Estimated by a model fitted to DFT

crystal, space group, system, theory, result
beta-gallium(III) oxide, -, F-vacancy pair (F_i–V_Ga), surrogate DFT-HSE06, pairing energy (positive means attraction) for V_Ga⁻³ + F_i⁻¹ → (V_Ga-F_i)⁻⁴ -0.46 eV
diamond cubic Si, Fd-3m, interstitial F next to interstitial Li, ML-predicted DFT-HSE06, pairing energy (positive means attraction) for F_i⁺¹ + Li_i⁺¹ → (F_i-Li_i)⁺² -0.14 eV